Machine-learning estimates, not calculations

beta-Ga2O3 (C2/m), molybdenum atom occupying a gallium site beside arsenic at an oxygen site by ML-HSE06 -> reaction energy gain for As_O(+1) + Mo_Ga(+1) → As_O–Mo_Ga(+2) 0.73 eV
monoclinic HfO2 (P21/c), single N atom replacing O adjacent to B occupying one Hf site by ML-predicted HSE06 -> fixed-charge binding energy (q = +5) 3.77 eV
4H-SiC, phosphorus in place of one silicon atom paired with a beryllium atom at an interstitial site by surrogate HSE06 -> binding energy with the Fermi level at the conduction band's bottom 0.29 eV
wurtzite AlN, Si_N-Zn_Al complex by ML-predicted HSE06 -> energy lowering upon pairing, Si_N(+5) + Zn_Al(0) → Si_N–Zn_Al(+5) 3.65 eV
alpha-Al2O3 (R-3c), 1NN complex of the Na interstitial with Y substituting for Al by estimated HSE06 -> binding energy, neutral complex from neutral partners 0.52 eV
monoclinic ZrO2, nearest-neighbour configuration of a single O interstitial and Sc at a site normally held by Zr by estimated HSE06 -> binding energy (positive if they attract) (Fermi level at the conduction band's bottom) -0.22 eV